ML-r2SCAN+D3 predicts that amorphous As-Sb-Si (7 at.% Sb and 5 at.% Si, balance As) (remark: a learned potential made the glass) has an energy of formation per atom of 0.02 eV atom⁻¹. ML-DFT-r2SCAN predicts that RbAgSeO4 in P63 has an electronic part of the relative permittivity (εel) of 2.83. ML-DFT-r2SCAN predicts that Cs2LiVO4 in P-6 (temperature: 300) has a Tr(κL)/3 of the isotopically pure material at 300 K (BTE, r2SCAN functional) of 0.87 W/(m K). ML-r2SCAN with HSE06's shift gives amorphous Te-Se-Sb (36 at.% Se and 7 at.% Sb, balance Te) (remark: a learned potential made the glass; this method failed a lab check) an estimated Tauc gap energy ET of 0.62 eV. ML-r2SCAN+rVV10 with HSE06 band edges predicts that P6/mmm YSi2(10-10) on R-3 TiNb3O6(10-11) (remark: this method failed a lab check) has a Schottky barrier Φn of 0.51 eV. ML-r2SCAN+rVV10 predicts that C15H15BrO3 in P21 has an average electron effective mass of 7.7 m_0. ML-r2SCAN+rVV10 gives Ba2Nb5O9 (001) (P4/mmm) on a SrV2O6 (100) (Pnma) substrate (remark: this method failed a lab check) a work of interfacial separation of 1.33 J/m². ML-DFT-r2SCAN predicts that Bi2Ge2S5 in P-3m1 (temperature: 300) has a Tr(κL)/3 of the isotopically pure material at 300 K (BTE, r2SCAN functional) of 1.44 W/(m K). ML-DFT-HSE06 gives Tl5Pd3Cl12 in P-6m2 an estimated band gap of 0.00 eV. ML-DFT-r2SCAN predicts that the Nb_P + P_Nb antisite pair in Hf3NbV9PO23 in P1 (charge: 0) has a formation energy of a pair of neighbouring anti-site defects of 1.17 eV. ML-DFT-r2SCAN predicts that Ti2Hf17 in R-3m has a bulk elastic modulus of 109 GPa. ML-DFT-r2SCAN predicts that Pa2BeB10 in Cmmm has a shear modulus of 172 GPa. ML-r2SCAN+rVV10 with HSE06 band edges predicts that an Al-on-Tl substitution (Al(Tl)) in TlGa2P3 in Cc (Δμ at the growth limit of lowest defect ΔHf) (remark: further charges may be stable) has a midgap formation energy of -0.01 eV. ML-DFT-HSE06 gives the (10-2) LiCaAlN2 surface in P21/c (from the bulk band edges) an ionization potential of 3.71 eV. ML-HSE06 + spin-orbit coupling gives In0.375Al0.625As/In0.125Al0.8125Ga0.0625P, strained to GaAs (001) (remark: this method failed a lab check) a valence band step from In0.125Al0.8125Ga0.0625P to In0.375Al0.625As of 0.63 eV. ML-DFT-r2SCAN predicts that Ti5CuSn3 in P63/mcm has an E_f of -0.39 eV atom⁻¹. ML-r2SCAN+rVV10 with HSE06 band edges gives R-3m Ba3V2O8(0001) on R-3m Ba2NF(10-14) a valence band step from Ba2NF to Ba3V2O8 of -3.58 eV. ML-r2SCAN+rVV10 gives PbTe (100) (Fm-3m) on an AlInP2 (001) (P-4m2) [zincblende (100)] substrate (remark: this method failed a lab check) a work of interfacial separation of 0.65 J/m². ML-DFT-r2SCAN gives K4SnLa2F14 in P-1 an ε(0) of 8.0. ML-DFT-HSE06 gives Rb5Ir4Se6F9 in P-3m1 an estimated band gap of 1.58 eV. ML-r2SCAN and r2SCAN+rVV10 predicts that Cs2KGdI6 in Fm-3m has an ε(0) of 7.2. an ML model of a dielectric-dependent hybrid + spin-orbit coupling predicts that SrSnO3/AgTaO3, strained to KNbO3 (001) (remark: this method failed a lab check) has a conduction band step from SrSnO3 to AgTaO3 of -0.09 eV. ML-r2SCANh gives Be2Ti5O12 in Cc an estimated band gap of 3.82 eV. ML-DFT-r2SCAN gives Hf2TiSiO8 in I-4 an ε(0) of 20.4.